Rough figures, taken from calculations and perturbed at random.

The approximate r2SCAN+rVV10 with HSE06 band edges value of the p-type Schottky barrier height for Hf5Te4(110)/SrTa2O6(100) (remark: this method failed a lab check: a barrier's change between two metals on one substrate) is about 4.8 eV.
The value we adopt for the approximate r2SCAN+rVV10 with HSE06 band edges p-type Schottky barrier height of Zn(0001)/ZrSe2(0001) (remark: this method failed a lab check: a barrier's change between two metals on one substrate) is about 0.7 eV.
The approximate r2SCAN+rVV10 with HSE06 band edges prediction for the p-type Schottky barrier height of monolayer phosphorene on IrO2(110) (remark: the sheet didn't stay whole; this method failed a lab check: a barrier's change between two contacts, against spectra) is 1.23 eV.
The entry for ZnO(0001) with a SrGe overlayer (remark: this method failed its lab check) records the approximate r2SCAN with HSE06 band edges p-type Schottky barrier height as about 3.38 eV.
Modelling Si(111) with a TiSi2 overlayer, with interfacial Sb (remark: this method failed its lab check) with approximate r2SCAN with HSE06 band edges, one finds that the p-type Schottky barrier height is about 0.5 eV.
Approximate r2SCAN with HSE06 band edges predicts the p-type Schottky barrier height for GaN(000-1) with a Fe overlayer (remark: this method failed its lab check) to be about 2.05 eV.
Note on monolayer antimonene on Pt(100) (remark: this method failed a lab check: a barrier's change between two contacts, against spectra): p-type Schottky barrier height with approximate r2SCAN+rVV10 with HSE06 band edges is about 0.31 eV.
The approximate r2SCAN with HSE06 band edges data give the p-type Schottky barrier height for W3N on HfO2 (remark: a learned potential made the glass; doubtful) as 4.09 eV.
In approximate r2SCAN with HSE06 band edges, the p-type Schottky barrier height associated with AlGaAs2(110) with a Mo overlayer (remark: this method failed a lab check: a barrier's change between two contacts on one III–V crystal; this method failed a lab check: a barrier's change between two nitrides or other such compounds on Si or Ge) is 1.08 eV.
For MoNi on ZrO2 (remark: a learned potential made the glass; doubtful), we find the approximate r2SCAN with HSE06 band edges p-type Schottky barrier height to be about 3.88 eV.
The approximate r2SCAN with HSE06 band edges number for the p-type Schottky barrier height of V on ZnO(000-1) (remark: this method failed its lab check) is about 2.00 eV.
For Fdd2 Y3Ge5(011) on I-42d MgGeAs2(100) (remark: this method failed a lab check: a barrier's change between two metals on one substrate), the approximate r2SCAN+rVV10 with HSE06 band edges p-type Schottky barrier height is about 0.87 eV.
For MnGa(001)/PbClF(001) (remark: this method failed a lab check: a barrier's change between two metals on one substrate), the approximate r2SCAN+rVV10 with HSE06 band edges p-type Schottky barrier height is 3.7 eV.
Density functional theory with approximate r2SCAN with HSE06 band edges puts the p-type Schottky barrier height for Ge(111) with a Rh2Sb overlayer (remark: this method failed its lab check) at about -0.10 eV.
The value we adopt for the approximate r2SCAN+rVV10 with HSE06 band edges p-type Schottky barrier height of Fm-3m Pd(110) on Pmc21 InGaN2(100) [wurtzite (11-20)] (remark: this method failed a lab check: a barrier's change between two metals on one substrate) is 0.71 eV.
Result for Si(110) with a WSi2 overlayer, with interfacial Sb (remark: this method failed its lab check), approximate r2SCAN with HSE06 band edges level, p-type Schottky barrier height: about 0.24 eV.
